Estimates for ideal, clean interfaces

compound & theory & remark & result \\
\hline
Pm-3m YPd3(111) on I41/amd ScPO4(100) & estimated r²SCAN+rVV10 & this method failed a lab check: work of separation & work of separation per unit area 0.96 J/m² \\
Pnma BaH2(001) on Pnnm CaBr2(100) & estimated r²SCAN+rVV10 & - & work of separation per unit area 0.54 J/m² \\
rhombohedral Ga$_2$O$_3$(10$\bar{1}$1) grown on SrCaSi(100) & estimated r²SCAN+rVV10 & - & work of separation per unit area 2.33 J/m² \\
Os(0001)/LiF(001) interface & estimated r²SCAN+rVV10 & this method failed a lab check: a work of adhesion's change between two substrates & interface separation energy 0.51 J/m² \\
TiN(001)/Y$_2$SiO$_5$(001) interface & estimated r²SCAN+rVV10 & this method failed a lab check: a work of adhesion's change between two substrates & interface separation energy 0.97 J/m² \\
HfB$_2$(11$\bar{2}$0) grown on CaTi$_2$O$_4$(001) & estimated r²SCAN+rVV10 & - & work of separation per unit area 2.37 J/m² \\
Ni$_3$B(001) grown on Nb(100) & estimated r²SCAN+rVV10 & - & work of separation per unit area 5.33 J/m² \\
LaMg$_2$(100) grown on HoTe(100) & estimated r²SCAN+rVV10 & - & work of separation per unit area 1.36 J/m² \\
Zn(0001) grown on Nb$_5$Se$_4$(110) & estimated r²SCAN+rVV10 & - & work of separation per unit area 1.04 J/m² \\
VH$_2$(110) grown on PtTe$_2$(0001) & estimated r²SCAN+rVV10 & - & work of separation per unit area 1.22 J/m² \\
Fm-3m ZrB12(100) on R-3c LaCuO3(10-14) & estimated r²SCAN+rVV10 & - & work of separation per unit area 3.22 J/m² \\
Pa(110) grown on hexagonal NbN(10$\bar{1}$1) & estimated r²SCAN+rVV10 & - & work of separation per unit area 4.04 J/m² \\
Nb$_3$Sn(110) grown on Sb$_2$Te(0001) & estimated r²SCAN+rVV10 & - & work of separation per unit area 3.05 J/m² \\
rock-salt NbN(100) grown on YSb(100) & estimated r²SCAN+rVV10 & - & work of separation per unit area 1.14 J/m² \\
TaB(001) grown on Ti$_3$B$_4$(001) & estimated r²SCAN+rVV10 & - & work of separation per unit area 4.24 J/m² \\
LaCuO$_2$(11$\bar{2}$0) grown on tetragonal GeO$_2$(100) & estimated r²SCAN+rVV10 & - & work of separation per unit area 0.58 J/m² \\